Machine-learning estimates, not calculations

* polar orthorhombic HfO2, one Cd atom in place of a host Hf atom and the H_i defect on neighbouring sites: estimated HSE06 (remark: shallow levels aren't counted) +2/+1 thermodynamic level below the CBM 5.74 eV